a-WN$_4$; ML-r2SCAN (remark: a learned potential made the glass); ρ 6.72 g/cm3
trigonal BaMg$_2$Bi$_2$(0001)/cubic Cs$_2$TeBr$_6$(111) heterointerface; ML-r²SCAN+rVV10 with HSE06 band edges; VBO (BaMg$_2$Bi$_2$ − Cs$_2$TeBr$_6$) 2.54 eV
In$_{0.1875}$Al$_{0.375}$Ga$_{0.4375}$As/InAlP (62.5% In) heterojunction grown on AlAs(001); ML-HSE06 with spin–orbit coupling (remark: this method failed a lab check); VBO (In$_{0.1875}$Al$_{0.375}$Ga$_{0.4375}$As − In$_{0.625}$Al$_{0.375}$P) 0.50 eV
STAS (Sr$_3$Al$_3$TaSi$_2$O$_{14}$); ML-r²SCANh (remark: without LO-TO splitting); highest optical phonon frequency at Γ 1032 cm^-1
tetragonal ScHf$_4$Cr$_5$ (P4/mmm); ML-r2SCAN; formation enthalpy 0.10 eV atom⁻¹
In7AlP8 (F-43m), Al migration by the interstitial mechanism, charge: 3, path: the easiest; ML-r²SCAN on a learned potential's paths; barrier height for migration 1.57 eV
orthorhombic ordered TiGe$_{0.5}$Si$_{1.5}$ (Pmmn), (102) surface plane; ML-r2SCAN; surface energy per unit area 1.56 J/m2
BaSi/SiGe(001) Schottky contact; ML-r2SCAN; interface energy per unit area 0.23 J/m2
monoclinic As$_2$Te$_3$(001) covered by tetragonal WB(001); ML-r²SCAN+rVV10 (remark: this method failed a lab check); ideal work of separation 1.40 J/m2
tetragonal LaAgIn$_6$ (P4/mmm); ML-r2SCAN; Drude plasma energy ħΩ_p 4.03 eV
hexagonal LaMg$_2$Pt$_3$ (P6/mmm); ML-r2SCAN; estimated E$_g$ 0.00 eV
tetragonal Mo$_3$B$_2$(201) covered by cubic BAs(100); ML-r²SCAN+rVV10 (remark: this method failed a lab check); ideal work of separation 3.23 J/m2
hexagonal AuScTe$_3$ (P6$_3$/mmc); ML-r2SCAN; formation enthalpy -0.61 eV atom⁻¹
Zn21Si4Hg14Ge6Se12S18 (Pmmn); ML-r2SCAN; G 21.7 GPa
orthorhombic IrSi(101) contact on orthorhombic Ca$_3$AsN(100); ML-r²SCAN+rVV10 with HSE06 band edges (remark: this method failed a lab check); n-SBH 1.14 eV
rhombohedral CsSbTeSe (R3m), (0001) surface plane; ML-r²SCAN+rVV10; ionization potential 2.13 eV
cubic NaCl(100)/orthorhombic Cs$_2$S(100) heterointerface; ML-r²SCAN+rVV10 with HSE06 band edges; VBO (NaCl − Cs$_2$S) -3.76 eV
triclinic Na$_9$V$_3$Si$_8$Ge$_9$Bi$_2$O$_{49}$ (P1), (120) surface plane; ML-r2SCAN; surface energy per unit area 0.85 J/m2
monoclinic ordered Sr$_{0.2}$Ca$_{0.8}$O (C2/m); ML-r²SCANh; formation enthalpy -3.15 eV atom⁻¹
rhombohedral Ni$_3$SnTe$_3$ (R$\bar{3}$), (0001) surface plane; ML-r2SCAN; work function Φ 4.58 eV
RbV16Se21F6 (C2/m); ML-r²SCAN+U; G 24.7 GPa
Ba2Sr2US6 (C2), sulfur-site vacancy, at the allowed chemical potentials that minimize its formation energy; ML-r²SCAN+rVV10 with HSE06 band edges (remark: further charges may be stable); midgap formation energy 1.14 eV
tetragonal MgNiPt$_2$ (P4/mmm); ML-r2SCAN; formation enthalpy -0.52 eV atom⁻¹
amorphous Ga6Se94; ML-HSE06 (remark: a learned potential made the glass); estimated bandgap energy with band tails omitted 2.05 eV